Surrogate-model predictions

Ti2GaC(10-10)/PbTe(100) was studied in ML-estimated r²SCAN+rVV10 (remark: this method failed a lab check: work of separation), where its interfacial work of separation equals 1.28 J m-2. P63/mmc Tc(0001) on I4/m Zr5Te4(110) was studied in ML-estimated r²SCAN+rVV10, where its interfacial work of separation equals 2.18 J m-2. Within ML-estimated r²SCAN+rVV10, P6/mmm ZrB2(10-11) on F-43m BP(110) (remark: this method failed a lab check: work of separation) is found to have an interfacial work of separation of 2.69 J m-2. Within ML-estimated r²SCAN+rVV10, YSi(111)/Ge(111) (remark: this method failed a lab check: work of separation) is found to have an interfacial work of separation of 2.01 J m-2. LaMg2(100)/AgGaSe2(101) was studied in ML-estimated r²SCAN+rVV10 (remark: this method failed a lab check: work of separation), where its interfacial work of separation equals 2.21 J m-2. Ti9Se2(010)/TiRu(100) was studied in ML-estimated r²SCAN+rVV10, where its interfacial work of separation equals 3.97 J m-2. P21/m MoTe2(001) on F-43m InSb(110) was studied in ML-estimated r²SCAN+rVV10 (remark: this method failed a lab check: work of separation), where its interfacial work of separation equals 0.3 J m-2. Within ML-estimated r²SCAN+rVV10, Ag(001) on Mo2N(101) (anti-anatase structure) (remark: this method has passed no lab check, and failed one on pairs that react) is found to have an interfacial work of separation of 2.14 J m-2. the interface between Ni(111) and ZnO(11−20) (wurtzite structure) was studied in ML-estimated r²SCAN+rVV10 (remark: this method failed a lab check: a work of adhesion's change between two substrates), where its interfacial work of separation equals 1.78 J m-2. Fe(110) on TaB(111) (CrB structure) was studied in ML-estimated r²SCAN+rVV10 (remark: this method has passed no lab check, and failed one on pairs that react), where its interfacial work of separation equals 4.67 J m-2. P-3m1 La2O3(01-11) on P63/mmc SrIn2P2(0001) was studied in ML-estimated r²SCAN+rVV10, where its interfacial work of separation equals 1.26 J m-2. PtGe2(010)/AgGaTe2(101) was studied in ML-estimated r²SCAN+rVV10 (remark: this method failed a lab check: work of separation), where its interfacial work of separation equals 1.02 J m-2. Within ML-estimated r²SCAN+rVV10, SnTe(110)/SiGe(110) is found to have an interfacial work of separation of 1.01 J m-2. Nb(100)/Lu(10-10) was studied in ML-estimated r²SCAN+rVV10, where its interfacial work of separation equals 3.22 J m-2. Ti3AlC(100)/TaMoN(001) was studied in ML-estimated r²SCAN+rVV10, where its interfacial work of separation equals 4.48 J m-2. Within ML-estimated r²SCAN+rVV10, Tl(10-11)/CeO2(111) (remark: this method failed a lab check: work of separation) is found to have an interfacial work of separation of 0.69 J m-2. HfH2(112)/KLaTe2(10-14) was studied in ML-estimated r²SCAN+rVV10 (remark: this method failed a lab check: work of separation), where its interfacial work of separation equals 1.21 J m-2. Zn(10-10)/PbCl2(001) was studied in ML-estimated r²SCAN+rVV10 (remark: this method failed a lab check: work of separation), where its interfacial work of separation equals 0.43 J m-2. CuSe2(101)/Pb(100) was studied in ML-estimated r²SCAN+rVV10, where its interfacial work of separation equals 0.71 J m-2. Co2FeAl(111)/LuIr2(111) was studied in ML-estimated r²SCAN+rVV10, where its interfacial work of separation equals 4.16 J m-2. Within ML-estimated r²SCAN+rVV10, CoPt(001)/ScSe(100) is found to have an interfacial work of separation of 2.64 J m-2. Within ML-estimated r²SCAN+rVV10, P6/mmm YSi2(11-20) on P-3m1 AgScSe2(0001) (remark: this method failed a lab check: work of separation) is found to have an interfacial work of separation of 1.5 J m-2. Within ML-estimated r²SCAN+rVV10, Pm-3m LaSn3(100) on P63/mmc Dy(10-10) is found to have an interfacial work of separation of 2.19 J m-2. Within ML-estimated r²SCAN+rVV10, TmAu(110)/monoclinic Ga2O3(100) (remark: this method failed a lab check: work of separation) is found to have an interfacial work of separation of 1.59 J m-2. Within ML-estimated r²SCAN+rVV10, Fd-3m ZrMo2(100) on C2/m TaTe2(20-1) is found to have an interfacial work of separation of 2.03 J m-2. Within ML-estimated r²SCAN+rVV10, Pr2O2S(01-11)/PtS(110) is found to have an interfacial work of separation of 1.06 J m-2. Within ML-estimated r²SCAN+rVV10, Ti3Al(0001)/Ti3InN(100) is found to have an interfacial work of separation of 3.7 J m-2. Within ML-estimated r²SCAN+rVV10, I4/m Nb4N5(100) on I4/mmm In(110) is found to have an interfacial work of separation of 1.3 J m-2. cubic ZnS(110)/NdSF(001) was studied in ML-estimated r²SCAN+rVV10, where its interfacial work of separation equals 0.4 J m-2. LaTaO4(001)/Sr3V2O8(01-12) was studied in ML-estimated r²SCAN+rVV10, where its interfacial work of separation equals 1.86 J m-2. Within ML-estimated r²SCAN+rVV10, Hf3AlN(001)/Zr3GeO8(101) (remark: this method failed a lab check: work of separation) is found to have an interfacial work of separation of 2.71 J m-2. AuSn(10-10)/NbB2(10-11) was studied in ML-estimated r²SCAN+rVV10, where its interfacial work of separation equals 1.5 J m-2.